Machine-learning estimates, not calculations

ML-r²SCAN+rVV10 gives cubic YIr<sub>2</sub>(111)/cubic ScSe(100) a separation work of 2.33 J/m2.